Machine-learning estimates, not calculations

Within ML-r2SCAN+rVV10, hexagonal YSi₂ (11-20) on a hexagonal Pt₂Si₃ (0001) substrate is found to have a separation work of 2.51 J m-2.
hexagonal HfB₂ (0001) on a cubic GaAs (110) substrate was studied in ML-r2SCAN+rVV10 (remark: this method failed a lab check: work of separation), where its separation work equals 3 J m-2.
Within ML-r2SCAN+rVV10, Pm-3m TiRu(110) on R-3m MoB2(01-12) is found to have a separation work of 4.07 J m-2.
cubic Nb₃Pt (111) on a rhombohedral Bi₂GeTe₄ (0001) substrate was studied in ML-r2SCAN+rVV10 (remark: this method failed a lab check: work of separation), where its separation work equals 2.59 J m-2.
tetragonal SrMoO₄ (001) on an orthorhombic BaCO₃ (101) substrate was studied in ML-r2SCAN+rVV10, where its separation work equals 0.76 J m-2.
Within ML-r2SCAN+rVV10, hexagonal Ru (10-11) on a cubic HfIr₃ (111) substrate is found to have a separation work of 5.85 J m-2.
Within ML-r2SCAN+rVV10, hexagonal MnAs (10-10) on a hexagonal Zr (0001) substrate is found to have a separation work of 3.05 J m-2.
orthorhombic Y₄C₅ (100) on an orthorhombic Pt₃Ge₂ (001) substrate was studied in ML-r2SCAN+rVV10, where its separation work equals 2.4 J m-2.
Within ML-r2SCAN+rVV10, orthorhombic TaB (001) on a rhombohedral YOF (0001) substrate (remark: this method failed a lab check: work of separation) is found to have a separation work of 0.87 J m-2.
Within ML-r2SCAN+rVV10, tetragonal Ta₂Ni (110) on an orthorhombic Ru₄Si₃ (010) substrate is found to have a separation work of 5.07 J m-2.
Within ML-r2SCAN+rVV10, P4/nmm LaCuOSe(100) on Fm-3m LiI(110) is found to have a separation work of 0.61 J m-2.
Fm-3m HoS(100) on P63/mcm Zr5Si3(10-10) was studied in ML-r2SCAN+rVV10, where its separation work equals 2.12 J m-2.